Within ML-r2SCAN+rVV10 with HSE06 band edges, ThS2(100) with a rock-salt NbN(100) overlayer (remark: this method failed a lab check) is found to have a Schottky barrier to the conduction band of -0.1 eV.